| Formula | Theory | Remark | Work per unit area to separate the interface into two free surfaces [J/m2] |
|---|---|---|---|
| tetragonal NbP (101)/hexagonal Ru (10-10) interface | ML-r2SCAN+rVV10 | this method failed a lab check | 4.5 |
| P63/mmc MoS2(0001) on Im-3 IrP3(110), fit 2 | ML-r2SCAN+rVV10 | this method failed a lab check | 0.6 |
| monoclinic TaTe2 (20-1)/cubic MgSe (100) interface | ML-r2SCAN+rVV10 | this method failed a lab check | 0.3 |
| hexagonal MoTe2 (0001)/face-centered cubic Au (111) interface | ML-r2SCAN+rVV10 | this method failed a lab check | 0.9 |